Machine-learning estimates, not calculations

{"formula": "MoSi2(110) [I4/mmm]/ScAs(100) [Fm-3m] stack", "xc": "ML-predicted r2SCAN+rVV10", "work per unit area to separate the interface into two free surfaces [J/m²]": 2.08}
{"formula": "Sb(0001) [R-3m]/NbGe2(0001) [P6222] stack", "xc": "ML-predicted r2SCAN+rVV10", "work per unit area to separate the interface into two free surfaces [J/m²]": 1.14}